Task: estimate the ML-r2SCAN+D4 result for Tb<sub>2</sub>Mg<sub>4</sub>Ti<sub>2</sub>Ru<sub>2</sub>O<sub>15</sub> (#150).
Answer: rigidity modulus 70 GPa

Task: estimate the ML-DFT-r2SCAN result for Cs<sub>3</sub>Ga<sub>3</sub>GeTe<sub>4</sub>Se<sub>4</sub> (#12).
Answer: isotope-pure κ<sub>ph</sub> at room temperature, averaged over directions (BTE, r2SCAN) 0.324 W/m-K

Task: estimate the ML-HSE06 + SOC result for the junction between InAs<sub>0.875</sub>Sb<sub>0.125</sub> and AlAs<sub>0.4375</sub>Sb<sub>0.5625</sub>, pseudomorphic on InP(001) (remark: this method failed a lab check).
Answer: conduction band discontinuity ΔE<sub>c</sub> (positive if higher in AlAs<sub>0.4375</sub>Sb<sub>0.5625</sub>) 1.07 eV

Task: estimate the ML-DFT-r2SCAN result for a (01-12)-oriented YSn<sub>2</sub>TaN<sub>4</sub> surface (#164).
Answer: H adsorption energy (r2SCAN) -0.38 eV

Task: estimate the ML model of a learned potential result for amorphous La46Sc38Si16 oxide.
Answer: ρ<sub>mass</sub> 4.93 g/cm3

Task: estimate the ML-r2SCAN with HSE06's shift result for amorphous Ti78Ta17Y5 oxide (remark: a learned potential made the glass; this method failed a lab check).
Answer: estimated Tauc band gap 4.09 eV

Q: What does ML-DFT-r2SCAN give for Ag<sub>2</sub>SrSnO<sub>3</sub> (#11)?
A: The clamped-ion permittivity ε<sub>∞</sub> computed with the r2SCAN functional is 6.05.

Task: estimate the ML-HSE06, on the structure from r2SCAN+U result for Ni5Rh2O8 (Immm).
Answer: high-frequency dielectric constant ε<sub>∞</sub> 5.67